These calculated values have been blurred a little, so none is exact.

The approximate HSE06 + spin-orbit coupling prediction for the conduction band discontinuity ΔE_c (positive if higher in In₀.₅₆₂₅Al₀.₄₃₇₅As) of GaAs0.625Sb0.375/In0.5625Al0.4375As on InP(001) is -0.07 eV.
In this work, the complex binding energy for C(Al)[1+] + Ge(Al)[1+] -> (C(Al)–Ge(Al))[2+] (positive = bound) for a Ge substitutional on Al adjacent to a C substitutional on Al in corundum (Al₂O₃) at the approximate PBE0 level is about 0.7 eV.
If you need the metastable (3+/2+) level's depth below the conduction band minimum for a N substitutional on O adjacent to a B substitutional on Mg in rock-salt MgO, approximate DFT-HSE06 gives 4.77 eV.
Here the migration barrier for 3D diffusion for Ar hopping between interstitial positions in bixbyite Y₂O₃ (net charge 0) is given by approximate DFT-HSE06 as about 1.85 eV.
Checked the approximate DFT-HSE06 (5+/4+) level's depth below the conduction band minimum for an Y substitutional on Hf adjacent to a N substitutional on O in m-HfO₂ (remark: the host may rearrange around N_O–Y_Hf(+5); N_O–Y_Hf(+5) may not be converged) and got 5.11 eV.
Within the approximate r2SCAN (Ansatz, on VASP's structure) approximation, the energy of segregation from the bulk for B_Si at the a-Ti₀.₅₀Si₀.₅₀/Si contact (plane 5, site 1, 4 Si neighbours, sample 5) takes the value about -0.46 eV.
We report the approximate DFT-r2SCAN E_m (3D, upper bound) for Zr migration by the interstitial mechanism in WSe2 (P63/mmc, bulk 2H, charge +2, unpaired electrons: 2) (remark: r2SCAN's barrier changed by -0.15 eV from the smaller supercell to the larger, so it may not be converged in the cell's size) as 3.8 eV.
If approximate DFT-HSE06 is used for As on B's site next to Si on B's site in cubic BAs (F-43m), the resulting complex binding energy for neutral defects (positive = bound) is 0.3 eV.
The approximate DFT-r2SCAN functional places the migration barrier for 3D diffusion for Zn hopping between interstitial positions in diamond-cubic Si (net charge 0) at 0.39 eV.
Evaluating the unrelaxed work of separation for crystalline Ta on amorphous HfSiO4 with 7 O/nm² between them (remark: a learned potential made the glass) with approximate DFT-r2SCAN gives about 0.92 J/m^2.
We consider vacancy-assisted diffusion of substitutional Be on Zn sites in zinc-blende ZnS (doubly negative), for which the approximate DFT-HSE06 migration barrier for 3D diffusion is 1.8 eV.
The approximate DFT-r2SCAN functional places the segregation energy at the most favorable site for silicon in gold at 750 K at -1.07 eV.
For a Ca substitutional on Ga adjacent to a Be substitutional on Ga in monoclinic Ga₂O₃, we find the approximate DFT-r2SCAN complex binding energy for Be(Ga)[1-] + Ca(Ga)[1-] -> (Be(Ga)–Ca(Ga))[2-] (positive = bound) to be about -0.06 eV.
